Estimates from a network trained on simulations for possibly hypothetical materials (not first-principles results).

- ScCuF5 [C2/c, No. 15], evaluated at temperature T = 300 K: ML-r²SCAN lattice thermal conductivity κ_pure of isotopically pure material 3.16 W m⁻¹ K⁻¹
- Pd3Nb2Se8 [Pbam, No. 55], Co replacing Pd (Co_Pd), under the most favorable growth conditions for the defect: ML-r2SCAN with HSE06 band edges (remark: further charges may be stable) defect formation energy at mid-gap 0.39 eV
- InSiTe3 [P-31m], N on Te's site: ML-r2SCAN+rVV10 with HSE06 band edges (remark: further charges may be stable) ε(0/-) − Ev 0.07 eV
- a-InGaSnOx (In:Ga:Sn = 65:27:8): ML-r2SCAN+rVV10 (remark: a learned potential made the glass) mass density (ρ) 6.49 g/cm3
- film of cubic Pt(111) on rhombohedral Th3N4(0001), coincidence cell 2: ML-r2SCAN+rVV10 (remark: this method failed a lab check) work of separation per unit area 2.34 J m-2
- InAsP (P content 68.75%)/SiGe (Ge content 62.5%) heterostructure, (001) orientation, at the in-plane lattice constant of In0.5625Al0.4375P: ML-HSE06+SOC (remark: this method failed a lab check) barrier height for holes going from InAs0.3125P0.6875 to Si0.375Ge0.625 -0.38 eV
- cubic ZnS(110)/cubic InP(110) heterostructure: ML-r2SCAN+rVV10 with HSE06 band edges barrier height for holes going from ZnS to InP -0.92 eV
- ZnNbMn2 [Fm-3m, No. 225]: ML-GGA-PBEsol rigidity modulus 78 GPa
- a-SiCNH (atomic ratio Si:C:N:H = 30:21:14:35, mass density 1.831 g cm⁻³): ML-r2SCAN+rVV10 (remark: a learned potential made the glass) elastic modulus (E) 80 GPa
- ZnAgKS2 [P2/c, No. 13]: ML-r2SCAN+rVV10 electron effective mass 0.37 m_0
- FrSrB3H12 [P2_12_12, No. 18]: ML-r²SCAN rigidity modulus 6.6 GPa
- Sc4ZrBaGeS14 [P2_1/m, No. 11], missing Zr atom (V_Zr), under the most favorable growth conditions for the defect: ML-r2SCAN+rVV10 with HSE06 band edges (remark: further charges may be stable) defect formation energy at mid-gap 1.75 eV